Properties predicted by machine learning for known or invented materials (not calculations)

Calculations on VAgCl₆ (P4₂/mcm, no. 132) with ML-r²SCAN shifted to the HSE06 gap yield a refractive index extrapolated to infinite wavelength of 2.8. With ML-r²SCAN+rVV10 shifted to the HSE06 gap, we obtain for Zn5In8Te6Se18S (P21) a refractive index extrapolated to infinite wavelength of 2.9. With ML-r²SCAN+rVV10 shifted to the HSE06 gap, we obtain for PaAgSrS₄ (Imma, no. 74) a refractive index extrapolated to infinite wavelength of 2.4. Calculations on PaRb₃Br₇ (Cm, no. 8) with ML-r²SCAN+rVV10 shifted to the HSE06 gap yield a refractive index extrapolated to infinite wavelength of 1.7.